Values estimated by a neural network for real and hypothetical materials

With ML-DFT (r2SCAN), we obtain for melt-quenched amorphous Hf₀.₆Sr₀.₄O₀.₆₄N₀.₆₄ (remark: a learned potential made the glass) a zero-frequency dielectric constant of 17.4.

Calculations on a (101)-oriented Ir₉FeTi₂ surface [P4/mmm] with ML-DFT (r2SCAN) yield a WF of 4.62 eV.

With ML-DFT (r2SCAN), we obtain for a (001)-oriented GaInMnTi₄Sb surface [P4mm] a γ_surf of 1.05 J m⁻².

Calculations on a (102)-oriented ReLaBa₂O₆ surface [P-1] with ML-DFT (r2SCAN) yield a γ_surf of 0.91 J m⁻².

Calculations on CaAu₅ in contact with SiGe(100) with ML-DFT (r2SCAN) yield an interfacial energy per unit area (γ_int) of 0.23 J m⁻².

Calculations on cubic HfIr₃(100) on top of cubic BeS(100) with ML-r2SCAN+rVV10 (remark: this method failed a lab check) yield a work of interfacial separation of 2.88 J m⁻².

Calculations on Co₂Ti₉Hf₂₇I₅N₃₂ [P-4m2] with ML-hybrid DFT (HSE06) yield an estimated E_gap of 0.00 eV.

Calculations on the H impurity in Ta at T = 550 K with ML-DFT (r2SCAN) yield a GB segregation free energy of -0.62 eV.

Calculations on a neutral missing Cu atom in CuLaTe₃Se [R3] (under copper-rich conditions) with ML-DFT (r2SCAN) yield an E_f of 0.50 eV.

Calculations on CuCs₂Cl₅ [I4mm] with ML-r2SCAN+rVV10 yield a mh* of 3.3 m_0.

With ML-DFT (r2SCAN), we obtain for crystalline Ru3ScC4 on amorphous SiO2 (remark: a learned potential made the glass; this method failed a lab check) an effective work function (EWF) of 3.93 eV.

With ML-GW (G0W0@r2SCAN), we obtain for GaInMgTe₄ [I-4] an estimated E_gap of 2.41 eV.

With ML-r2SCAN+rVV10, we obtain for C₁₇H₁₇NO₃ [P2₁/m] a mh* of 8.2 m_0.

With ML-r2SCAN+rVV10 with HSE06 band edges, we obtain for cubic CdTe(110) with a tetragonal XeIF₇(001) overlayer, fit 2 a VBO (XeIF₇ relative to CdTe) of -4.01 eV.

Calculations on the (0001) surface of MgSnI4 [P-3m1] with ML-DFT (r2SCAN) yield a γ_surf of 0.03 J m⁻².

Calculations on the (100) surface of Mg3Sc2H3O3F9 [Pnma] with ML-DFT (r2SCAN) yield a γ_surf of 0.68 J m⁻².

Calculations on Cr on Sc's site in ScOCl [Pmmn] with ML-r2SCAN+rVV10 with HSE06 band edges (remark: further charges may be stable) yield an E(−1/0) - E_VBM of 4.41 eV.

With an ML model of a dielectric-dependent hybrid + SOC, we obtain for a β-AlGaO₃/β-Ga₂O₃ heterostructure, (010) orientation, at the in-plane lattice constant of β-Al₁.₅In₀.₅O₃ (remark: this method failed a lab check) a CBO (β-Ga₂O₃ relative to β-AlGaO₃) of -1.10 eV.

With ML-r2SCAN+rVV10 with HSE06 band edges, we obtain for hexagonal Ti₃Al(0001) on top of orthorhombic LiB₃O₅(210) (remark: this method failed a lab check) a ΦBn of 2.81 eV.

With an ML model of the study of adsorption in HSE06 (starting from r2SCAN's structures), we obtain for a (10-14)-oriented LaCaTe₂ surface [R-3m] an adsorption energy E_ads of S at the HSE06 level of -1.20 eV.

With ML-hybrid DFT (HSE06), we obtain for silver orthovanadate (Ag₃VO₄) [I4₁/a] an ε_inf of 4.95.

Calculations on Ga at the Si position in Zn₂Si₂SbAs₃ [C2] with ML-r2SCAN with HSE06 band edges (remark: further charges may be stable) yield an E(−1/0) - E_VBM of 0.00 eV.

With ML-DFT (r2SCAN), we obtain for Nb₅Si₃ in contact with 6H-SiC(000-1) an interfacial energy per unit area (γ_int) of 2.46 J m⁻².

With ML-r2SCAN+rVV10, we obtain for Cd₅Se₄S [P3m1] a mh* of 1.06 m_0.